A fitted model's guesses for materials that may not exist (not calculations).

According to ML-r²SCAN+rVV10, KRb3As2Au2S8 [Pnn2, No. 34] has a distance to the next conduction band of 0.1 eV.